Machine-learning estimates, not calculations

film of TiSi2(010) (Fddd) on tetragonal MnGa(001); estimated r2SCAN+rVV10; W_sep 3.15 J m⁻²
film of fcc Au(111) on tetragonal CuGaSe2(103); estimated r2SCAN+rVV10 (remark: this method failed a lab check: work of separation); W_sep 1.01 J m⁻²